# Neural-network predictions

When intermetallic HoCrGaOs4 in Cmmm, #65 is calculated with ML-DFT (r2SCAN), the ΔEf is -0.12 eV atom⁻¹.

We ran ML-DFT (r2SCAN) on Ba5Co2Hf7N14 in C2/m and found that its ΔEf is -1.39 eV atom⁻¹.

We ran ML-r2SCAN+rVV10 on C9H13CuN4S4 in P-1, #2 and found that its ΔEf is -0.03 eV atom⁻¹.

When NbAu4Zn3 in P4/mmm is calculated with ML-DFT (r2SCAN), the ΔEf is -0.19 eV atom⁻¹.